Surrogate-model predictions

I41/amd YSi2(001) on I-4 Zr3Te(110)
functional: ML-predicted r²SCAN+rVV10
work per unit area to separate the interface into two free surfaces: 3.71 J/m^2

film of Sr (001) on VSi-terminated V3Si (001) (A15 type)
functional: ML-predicted r²SCAN+rVV10
remark: this method has passed no lab check, and failed one on pairs that react
reversible work per unit area to separate the interface into two free surfaces: 1.95 J/m^2

Fddd TiSi2(111) on Pm-3m MgPd(100)
functional: ML-predicted r²SCAN+rVV10
work per unit area to separate the interface into two free surfaces: 3.36 J/m^2

Im-3m Mo (110)/P4/nmm BaZrN2 (001)
functional: ML-predicted r²SCAN+rVV10
remark: this method failed a lab check: work of separation
work per unit area to separate the interface into two free surfaces: 0.94 J/m^2

Fm-3m LaH2 (111)/P63/mmc Ti3SiC2 (0001)
functional: ML-predicted r²SCAN+rVV10
work per unit area to separate the interface into two free surfaces: 2.61 J/m^2

P4mm BaTiO3 (110)/I-42d MgGeAs2 (110)
functional: ML-predicted r²SCAN+rVV10
work per unit area to separate the interface into two free surfaces: 1.26 J/m^2

P6/mmm YCu5 (10-10)/P21 HfZrO4 (001) [ferroelectric hafnia (100)]
functional: ML-predicted r²SCAN+rVV10
remark: this method failed a lab check: work of separation
work per unit area to separate the interface into two free surfaces: 1.8 J/m^2

Mg(0001) on Si2N2O(110) (sinoite structure)
functional: ML-predicted r²SCAN+rVV10
remark: this method failed its lab check
reversible work per unit area to separate the interface into two free surfaces: 1.61 J/m^2

Al3Sc(111) on ZrO2(110) (polar orthorhombic hafnia structure)
functional: ML-predicted r²SCAN+rVV10
remark: this method failed a lab check: a work of adhesion's change between two substrates
reversible work per unit area to separate the interface into two free surfaces: 1.54 J/m^2

Im-3m Nb (110)/Cmcm ZrGe2 (021)
functional: ML-predicted r²SCAN+rVV10
work per unit area to separate the interface into two free surfaces: 3.38 J/m^2

Pm-3m ErMg (110)/P213 CoSi (100)
functional: ML-predicted r²SCAN+rVV10
work per unit area to separate the interface into two free surfaces: 3.29 J/m^2

Pm-3m LaPb3 (111)/F-43m BAs (111)B
functional: ML-predicted r²SCAN+rVV10
remark: this method failed a lab check: work of separation
work per unit area to separate the interface into two free surfaces: 1.7 J/m^2

P63/mmc V2AlC (0001)/P63/mmc InGaO3 (0001)
functional: ML-predicted r²SCAN+rVV10
remark: this method failed a lab check: work of separation
work per unit area to separate the interface into two free surfaces: 3.56 J/m^2

Fm-3m TiN(100) on C2/m In2Ge2O7(110)
functional: ML-predicted r²SCAN+rVV10
remark: this method failed a lab check: work of separation
work per unit area to separate the interface into two free surfaces: 1.82 J/m^2

Fm-3m ZrN(100) on P213 RuSi(110)
functional: ML-predicted r²SCAN+rVV10
remark: this method failed a lab check: work of separation
work per unit area to separate the interface into two free surfaces: 2.66 J/m^2

P63/mmc AlTi4N3 (0001)/Pnma PdSi (101)
functional: ML-predicted r²SCAN+rVV10
work per unit area to separate the interface into two free surfaces: 4.14 J/m^2